Predictions of a model fitted to DFT for known or invented materials (not simulated directly)

We ran ML-r2SCAN+U on GeCaFe(PO4)2 (P-1) and found that its bulk modulus B_0 is 63 GPa.